These calculated values have been blurred a little, so none is exact

According to approximate r2SCAN, migration of interstitial Ta in Sc2O3 (Ia-3) (bixbyite, charge +2, unpaired electrons: 3) (remark: If the spin changes on the way, to 1 unpaired electrons, the barrier in r2SCAN could be as low as 2.02 eV; If the spin changes on the way, to 1 unpaired electrons, the barrier in HSE06 could be as low as 2.12 eV) has a diffusion barrier (in all three dimensions) of 2.13 eV. According to approximate HSE06, mobile interstitial Cr in the +1 charge state in Si (Fd-3m) (diamond-cubic, unpaired electrons: 5) has a migration barrier (in all three dimensions) of 1.43 eV.